Q: What does an ML model of a dielectric-dependent hybrid+SOC give for the BaTiO₃/SrTi₀.₂₅Zr₀.₇₅O₃ interface (substrate: BaTiO₃(001)) (remark: this method failed a lab check)?
A: The conduction band offset ΔEc (positive if lower in BaTiO₃) is 1.0 eV.

Task: estimate the ML model of a dielectric-dependent hybrid+SOC result for the β-Ga₀.₇₅Al₁.₂₅O₃/β-Al₁.₅In₀.₂₅Ga₀.₂₅O₃ interface (substrate: β-Ga₂O₃(001)) (remark: this method failed a lab check).
Answer: conduction band offset ΔEc (positive if lower in β-Al₁.₂₅Ga₀.₇₅O₃) -0.2 eV